According to an ML model of a dielectric-dependent hybrid + SOC, the interface of SrGeO3 with CaSnxGe1−xO3 (x = 0.75) on LaAlO3(001) (remark: this method failed a lab check) has a CBO (CaSn0.75Ge0.25O3 − SrGeO3) of 2.06 eV. According to ML-DFT (PBEsol), intermetallic Zr5Mn12Ag5Pt18 in Fm-3m has a ρ(300 K) of 39.3 μΩ·cm. According to ML-HSE06 + SOC, the interface of AlP with In0.375Ga0.625As0.9375Sb0.0625 on GaAs(001) (remark: this method failed a lab check) has a VBO (AlP − In0.375Ga0.625As0.9375Sb0.0625) of -1.19 eV. At the ML-DFT (r2SCAN) level, antiperovskite Sr3PN in Pm-3m shows a G-modulus of 42.8 GPa.